Surrogate-model predictions

ML-estimated r2SCAN+rVV10 run on Fm-3m Au(111) on R-3m PtCoO2(11-20) finished: W_sep = 1.8 J/m²
ML-estimated r2SCAN+rVV10 run on Fddd TiGe2(010) on Pm-3m YB6(111) finished: W_sep = 1.76 J/m²
ML-estimated r2SCAN+rVV10 run on As (0001) (R-3m)/RbTmO2 (10-14) (R-3m) interface (remark: this method failed a lab check: work of separation) finished: W_sep = 0.42 J/m²
ML-estimated r2SCAN+rVV10 run on La10Si8O3 (10-10) (P6/mmm)/Hf (0001) (P63/mmc) interface finished: W_sep = 2.69 J/m²
ML-estimated r2SCAN+rVV10 run on CuPd (110)/C-terminated Ti3AlC (111) (remark: this method has passed no lab check, and failed one on pairs that react) finished: W_sep = 3.82 J/m²
ML-estimated r2SCAN+rVV10 run on In (101) (I4/mmm)/MgMoN2 (10-12) (P63/mmc) interface (remark: this method failed a lab check: work of separation) finished: W_sep = 1.28 J/m²
ML-estimated r2SCAN+rVV10 run on Fd-3m YNi2(111) on Pnma MgB4(100) (remark: this method failed a lab check: work of separation) finished: W_sep = 3.2 J/m²
ML-estimated r2SCAN+rVV10 run on Ce (111)/VSi2 (0001) (remark: this method has passed no lab check, and failed one on pairs that react) finished: W_sep = 3 J/m²
ML-estimated r2SCAN+rVV10 run on MoSi2 (110) (I4/mmm)/NbAu2 (11-20) (P6/mmm) interface finished: W_sep = 3.6 J/m²
ML-estimated r2SCAN+rVV10 run on Co (10-11) (P63/mmc)/Ca2Si (100) (Pnma) interface (remark: this method failed a lab check: work of separation) finished: W_sep = 2.1 J/m²
ML-estimated r2SCAN+rVV10 run on Ag (001)/NbO (110) (remark: this method has passed no lab check, and failed one on pairs that react) finished: W_sep = 2.04 J/m²
ML-estimated r2SCAN+rVV10 run on P4/mmm FePt(101) on P-3m1 SrMg2Sb2(10-11) (remark: this method failed a lab check: work of separation) finished: W_sep = 1.5 J/m²
ML-estimated r2SCAN+rVV10 run on Ti5Se4 (100) (I4/m)/MnF2 (110) (P42/mnm) interface (remark: this method failed a lab check: work of separation) finished: W_sep = 0.74 J/m²
ML-estimated r2SCAN+rVV10 run on LaPt2 (111) (Fd-3m)/BaMoO3 (111) (Pm-3m) interface finished: W_sep = 3.89 J/m²
ML-estimated r2SCAN+rVV10 run on ScSe (100) (Fm-3m)/TaAs2 (10-1) (C2/m) interface finished: W_sep = 1.4 J/m²
ML-estimated r2SCAN+rVV10 run on VFeSb (100) (F-43m)/C (100) (Fd-3m) interface finished: W_sep = 3.84 J/m²